These calculated values have been blurred a little, so none is exact

[approximate HSE06 hybrid DFT] monoclinic hafnium(IV) oxide, Nb–Si defect pair (Nb_Hf–Si_Hf): transition level ε(2−/−) measured from the VBM = 4.52 eV